Estimated by a model fitted to DFT

formula; space group; system; functional; E_bind (isolated defects minus complex) for B_Al²⁻ + La_Al⁰ + 2 e⁻ -> (B_Al–La_Al)⁴⁻ [eV]
α-Al2O3; R-3c, no. 167; La_Al–B_Al center; ML-predicted HSE06; 1.19